Surrogate-model predictions

{"compound": "rutile TiO2", "space_group": "P42/mnm, tetragonal", "system": "I–Nb complex (I_O–Nb_Ti)", "method": "ML-predicted DFT-HSE06", "binding energy Eb (positive if bound) for (I_O-Nb_Ti) (q = +5) from I_O (q = +3) + Nb_Ti (q = +1) + h⁺ [eV]": -0.07}
{"compound": "theta-Al2O3", "space_group": "C2/m", "system": "Si on Al's site next to interstitial N", "method": "ML-predicted DFT-HSE06", "binding energy Eb (positive if bound) for (Si_Al-N_i) (q = +1) from Si_Al (q = +1) + N_i (q = 0) [eV]": 0.15}
{"compound": "ferroelectric orthorhombic HfO2", "system": "Mo–F complex (Mo_Hf–F_i)", "method": "ML-DFT-HSE06", "binding energy Eb (positive if bound) for (Mo_Hf-F_i) (q = -5) from Mo_Hf (q = -4) + F_i (q = -1) [eV]": -0.09}
{"compound": "zincblende Si0.5Ge0.5", "system": "Mn–O complex (Mn_i–O_i), ordered mixed crystal", "method": "ML-estimated DFT-HSE06", "remark": "shallow levels aren't counted", "charge-state transition level (0/+) referenced to the VBM [eV]": 0.93}
{"compound": "3C-SiC", "system": "Cl–N complex (Cl_C–N_C)", "method": "ML-DFT-HSE06", "binding energy Eb (positive if bound) for (Cl_C-N_C) (q = 0) from Cl_C (q = +1) + N_C (q = +1) + 2 e⁻ [eV]": 0.19}
{"compound": "monoclinic ZrO2", "space_group": "P21/c", "system": "In on Zr's site next to N on O's site", "method": "ML-predicted DFT-HSE06", "binding energy Eb (positive if bound) for (In_Zr-N_O) (q = +2) from In_Zr (q = -1) + N_O (q = +3) [eV]": 1.33}
{"compound": "cubic Y2O3", "space_group": "Ia-3, cubic", "system": "N–Si complex (N_O–Si_O)", "method": "ML-estimated DFT-HSE06", "binding energy Eb (positive if bound) for (N_O-Si_O) (q = +1) from N_O (q = -1) + Si_O (q = +2) [eV]": 2.53}
{"compound": "beta-Ga2O3", "space_group": "C2/m", "system": "Mo on Ga's site next to Mo on Ga's site", "method": "surrogate DFT-HSE06", "binding energy Eb (positive if bound) for (Mo_Ga-Mo_Ga) (q = +4) from Mo_Ga (q = +2) + Mo_Ga (q = +2) [eV]": -1.2}